Estimated by a model fitted to DFT

We ran ML-predicted r²SCAN+rVV10 on a film of ScNiSb (110) on DyNiSb (110) and found that its ideal work of separation (W_sep) is 2.84 J/m2. We ran ML-predicted r²SCAN+rVV10 on a film of ZrTe3 (001) on Ti3Al (0001) and found that its ideal work of separation (W_sep) is 1.76 J/m2.